Surrogate-model predictions

At the estimated r²SCAN+rVV10 level, Pm-3m YPt3(110) on P-6m2 LiPd(10-10) shows a W_sep of 3.68 J/m². According to estimated r²SCAN+rVV10, a cubic Laves phase LuIr2 (100)/trigonal BaMg2P2 (0001) stack (remark: this method failed a lab check: work of separation) has a W_sep of 2.27 J/m². According to estimated r²SCAN+rVV10, a B1 NdTe (100)/cubic CeO2 (111) stack (remark: this method failed a lab check: work of separation) has a W_sep of 1.46 J/m². At the estimated r²SCAN+rVV10 level, a hexagonal NbB2 (11-20)/orthorhombic AlInN2 (110) [wurtzite (10-10)] stack (remark: this method failed a lab check: work of separation) shows a W_sep of 2.82 J/m². According to estimated r²SCAN+rVV10, a cubic SrS (100)/tetragonal Si3Ge (210) [diamond structure (310)] stack has a W_sep of 0.68 J/m². At the estimated r²SCAN+rVV10 level, a hexagonal BaAg5 (10-10)/tetragonal Cs2HgO2 (001) stack (remark: this method failed a lab check: work of separation) shows a W_sep of 0.52 J/m². According to estimated r²SCAN+rVV10, a cubic In2O3 (110)/monoclinic MgWO4 (110) stack has a W_sep of 2.19 J/m². According to estimated r²SCAN+rVV10, a tetragonal V8N (100)/tetragonal AgAlS2 (101) stack (remark: this method failed a lab check: work of separation) has a W_sep of 2.64 J/m².